Machine-learning estimates for possibly hypothetical materials (not simulated directly).

With ML-r2SCAN+rVV10, we obtain for Ge3W2O12 [P2_1/c] an enthalpy of formation of -2.0 eV/atom.

Calculations on neutral V(Al) in Al8Zn3Ga5Ag6 [P3c1] (Al-rich) with ML-r²SCAN yield a defect formation enthalpy ΔH_f of 0.1 eV.

Calculations on BaRhSi3 [I4mm] with ML-PBEsol + SOC yield a bulk resistivity at room temperature of 32 micro-ohm cm.

With ML-r2SCAN with HSE06 band edges, we obtain for N(O) in LiNbO3 [R-3] (growth conditions giving the lowest defect formation energy) (remark: further charges may be stable) an E_form (E_F at midgap) of 2.2 eV.